Estimates, from a fitted model

Columns: ML-estimated band gap [electron volts]; ML-estimated volume per atom [Å³]
Ca$_9$ZrP$_6$O$_{26}$ | 6.31 12.8
Nd$_2$Hg$_{0.96}$Sr$_{0.04}$O$_4$ | 3.33 16.2
RbAsSe$_4$ | 1.81 30
Be$_3$Al$_7$Sb$_5$As$_4$ | 1.41 23
Ag$_2$Al$_2$SnSe$_6$ | 1.80 25
Li$_2$SnGeSe$_4$ | 1.56 23
MgH$_8$C$_2$Se$_2$N$_2$O$_4$ | 4.40 13.0
Al$_{0.5}$In$_{0.5}$N | 2.86 12.6
KYTe2 | 2.44 35
NaPr2TaO6 | 4.35 13.7
Bi$_2$Se$_{2.7}$S$_{0.3}$ | 0.42 28
Rb$_2$Pd$_3$S$_4$ | 1.66 24
Cd0.8Be0.2Se | 2.15 25
Na$_{0.11}$K$_{0.89}$AsSe$_2$ | 1.90 29
NaInS0.86Se1.14 | 2.55 23
As3N5 | 2.59 13.7
AsReI$_4$ | 1.52 36
EuP0.5As0.5O4 (I4_1/amd, no. 141) | 3.42 12.6
Cs$_{0.97}$K$_{0.03}$Cl | 8.09 36
VRuS | 0.26 14.0
InAg$_{1.75}$Sb$_{5.635}$P$_{0.115}$Se$_{11}$ | 1.01 26
Ba$_2$Ta$_6$S$_2$O$_{21}$ | 3.74 14.3
Mg2ZnCu2(SeO)2 | 2.17 14.4
Cu2.09Ba0.106Zn0.954Ge0.95Se4 | 1.50 22
RbTiInS$_4$ | 1.98 27
K$_{0.8}$Fe$_{1.6}$S$_{0.4}$Se$_{1.6}$ | 0.68 24
CuGa$_{0.73}$Cr$_{0.27}$O$_2$ | 2.69 11.2
RbNaO | 3.07 18.8
GdBi2HO4 | 2.40 15.1
I4/mmm Sm2Zr2S2Se5 | 1.03 24
K3Sb2Br9 | 2.48 36
Sr$_2$CuTeS$_6$ | 1.62 24